Estimates, from a fitted model

# ML-estimated relative permittivity; ML-estimated bulk modulus [GPa]; ML-estimated fundamental gap [eV]; ML-estimated formation energy [eV/atom]; ML-estimated θ_D [K]
beryllium magnesium oxide (Be0.13Mg0.87O) (Fm-3m) is 9.9, 165, 7.71, -3.1, 917
Er3EuTa5Sn3O24 is 19.7, 171, 4.20, -3.1, 416
lead zirconium titanium oxide (PbZr0.26Ti0.74O3) is 166, 78, 3.79, -2.6, 306
cesium silver molybdenum oxide (CsAgMoO4) is 7.7, 29.3, 3.33, -1.7, 171
Li2SeW2O6 is 11.7, 55, 2.25, -2.1, 290
ZnGeO3 is 13.2, 195, 4.75, -1.9, 491
AgF0.2Br0.8 (Fm-3m) is 12.0, 41.9, 2.49, -0.59, 141
iron gallium oxide (Fe0.8835Ga0.0465O) is 21.1, 167, 1.22, -1.5, 469
Nd3Al2HS8 is 16.9, 67, 2.79, -1.8, 306
Ca4FeB3O10 is 11.1, 108, 2.90, -3.0, 521
lanthanum nickel yttrium oxide (LaNiYO4) is 26.6, 139, 3.67, -3.1, 428
Ba2Mg0.85Cu0.15MoO6 is 19.7, 128, 1.97, -2.8, 440
rubidium praseodymium zinc oxide (RbPrZnO3) is 14.5, 80, 4.00, -2.5, 325
Sr0.06Ca2.94Fe2O5Cl2 (I4/mmm) is 14.7, 87, 2.12, -2.6, 401
In2Sc2Fe2Ge2O13 is 14.7, 171, 2.52, -2.4, 507
silver iron chromium oxide (AgFeCr2O8) is 10.8, 63, 1.35, -1.5, 353
Ba2EuPO6 is 18.4, 109, 3.44, -3.3, 357
Pb0.92Ba0.08O1.968 is 19.1, 129, 1.74, -1.1, 285
calcium europium iron oxide (Ca4EuFe3O10) is 20.2, 133, 2.18, -2.7, 459
Mn1.16Fe1.84TeO6 is 16.0, 95, 2.16, -1.6, 390
NaBi2Ta3O11 is 88, 113, 3.65, -2.5, 372
dysprosium zirconium tantalum oxide (DyZrTaO6) is 25.4, 166, 4.44, -3.6, 460
barium strontium niobium oxide (Ba4SrNb4O15) is 53, 115, 3.89, -3.2, 392
ordered Ca0.5Ba0.5MoO4 is 9.8, 64, 4.43, -2.7, 333
Tl3SbSe3 (R3m) is 33.7, 19.2, 1.27, -0.35, 107
Ba1.92Nd0.04Ce0.04MgGe2Zn0.7O6.3 is 11.0, 87, 4.14, -2.5, 351
samarium gallium oxide (SmGaO3) is 19.6, 185, 4.94, -3.1, 513
europium iron sulfide (Eu2FeS4) is 15.2, 65, 1.17, -1.7, 260
Li16Nb1.85Bi0.15N8O (R-3) is 13.2, 75, 3.23, -1.0, 630
RbNdSiO4 is 11.7, 81, 6.45, -3.3, 395
beryllium phosphide (Be2P6) is 13.1, 73, 1.11, -0.33, 534
lanthanum niobium lead oxide (LaNb3Pb3O12) is 98, 94, 3.44, -2.5, 333